W2BaAs (P4mm) by ML-r2SCAN -> DOS at the Fermi level (SOC included) 0.40 per eV per atom